Estimates, from a fitted model

Reminder to self: ML-estimated direct gap E_g^d of Co0.72Cr0.28MoS4 = 1.3 eV.
Reminder to self: ML-estimated band gap of Gd1.9Lu0.1Pt2O7 = 2.2 eV.